## potassium bromide (001) with a cobalt aluminide (110) overlayer
ML-r2SCAN+rVV10 results
remark: this method failed a lab check
contact angle: 151 degrees

## Au(001) on Ti-ended Ti2SnC(0001) (211 MAX structure)
ML-r2SCAN+rVV10 results
remark: this method failed a lab check
contact angle: 0 degrees

## PtCoO2(01−12) with a titanium nitride (001) overlayer
ML-r2SCAN+rVV10 results
remark: this method failed a lab check
contact angle: 78 degrees

## osmium diboride (110) with a molybdenum(110) overlayer
ML-r2SCAN+rVV10 results
remark: this method failed a lab check
contact angle: 62 degrees